Estimates, from a fitted model

For each compound: ML-estimated band gap [electron volts]; ML-estimated heat of formation [eV/atom]
In5P3S3, 1.51, -0.54
Ru$_{0.66}$Co$_{0.34}$O$_2$, 0.22, -1.1
Li2PdO3, 1.84, -1.4
Tl$_3$SbO$_3$, 2.12, -1.0
BaSrZnP2, 1.43, -1.1
Sb$_{0.65}$Bi$_{0.35}$SeI, 1.45, -0.31
Sn$_7$As$_4$Se$_{13}$, 0.86, -0.34
Sr$_2$Ba$_2$P$_2$O, 1.37, -1.7